# Surrogate-model predictions (not simulated directly)

ML-r2SCAN meta-GGA predicts that Ag2 Tc1 Ti1 in I-4m2, tetragonal has a cohesion energy calculated with SO coupling of 4.14 eV/atom.
ML-r2SCAN meta-GGA gives Ba1 F6 Sn1 Zn1 in P3, trigonal a cohesion energy calculated with SO coupling of 4.35 eV/atom.
ML-r2SCAN meta-GGA gives As2 Nb6 Ni1 in P-62m, hexagonal a cohesion energy calculated with SO coupling of 5.84 eV/atom.
ML-r2SCAN meta-GGA gives Ca2 Mn2 O4 Te1 in Pnma, orthorhombic a cohesion energy calculated with SO coupling of 5.00 eV/atom.